SrCr2O7 [P2_1] was studied in ML-hybrid DFT (HSE06), where its ion-clamped dielectric constant equals 2.84.
Within ML-r2SCAN+rVV10, Tl2Ti4O9 [P-3c1] is found to have a ΔH_f of -2.84 eV per atom.
Within ML-r2SCAN+rVV10, bilayer Ta2CrSe6 (remark: this method failed a lab check) is found to have a separation work of 0.339 J m⁻².
Within ML-DFT-PBEsol, Y6TiVGe3B [P6_3/mmc] is found to have an estimated VBM–CBM gap of 0.00 eV.
Within ML-r2SCAN+rVV10, Mn2CrSbS6 [Imma] is found to have an estimated VBM–CBM gap of 0.00 eV.
A neutral vacant Si site in Al12SiO20 [I23] (Si-rich) was studied in ML-DFT (r2SCAN), where its defect formation energy equals 14.23 eV.
Cr3CdFePbO8 [R-3m] was studied in ML-r2SCAN+U, where its bulk modulus B_0 equals 163 GPa.
Within ML-DFT (r2SCAN), La9ScAl4Se21 [R3] is found to have a shear modulus G of 23.2 GPa.
Within ML-r2SCAN+rVV10, the (102) surface of Y2ThO4Se [P4/mmm] is found to have a valence band maximum below the vacuum level of 4.22 eV.
Within ML-DFT (r2SCAN), SrMnOSe [Pca2_1] is found to have a hole mass of 5.7 m₀.
Within ML-r2SCAN+rVV10, HgSe(11-20) surface [P3_121] is found to have a surface energy of 0.36 J m⁻².
Within ML-r2SCAN+rVV10, amorphous GeSbTeSe (atomic ratio Ge:Sb:Te:Se = 7:12:11:70) (remark: a learned potential made the glass) is found to have a Young's modulus E of 15.8 GPa.